Properties predicted by machine learning for known or invented materials (not simulated directly).

compound	functional	remark	density [g/cm³]
Si0.9Mg0.1OxNy glass (N/(N+O) = 0.49)	ML-r2SCAN+rVV10	a learned potential made the glass	2.76
B19Fe62Hf8Si11 glass	ML-r2SCAN meta-GGA	a learned potential made the glass	7.93
Al2O3-TiO2-B2O3 glass (42.5 mol% TiO2 and 5.5 mol% B2O3, balance Al2O3)	ML-r2SCAN+rVV10	a learned potential made the glass	3.34
Al31As15S54 glass	ML-r2SCAN+rVV10	a learned potential made the glass	2.81
As37Se15Te48 glass	ML-r2SCAN+rVV10	a learned potential made the glass	5.21
In2O3-Ga2O3-ZnO-SiO2 glass (27.7 mol% Ga2O3, 21.8 mol% ZnO and 10.1 mol% SiO2, balance In2O3)	ML-r2SCAN+rVV10	a learned potential made the glass	5.95
SnO2-ZrO2-In2O3-Ga2O3 glass (40.9 mol% ZrO2, 11.1 mol% In2O3 and 5.8 mol% Ga2O3, balance SnO2)	ML-r2SCAN+rVV10	a learned potential made the glass	6.10
amorphous Ge65Al22Si13 oxide	ML-r2SCAN+rVV10	a learned potential made the glass	3.40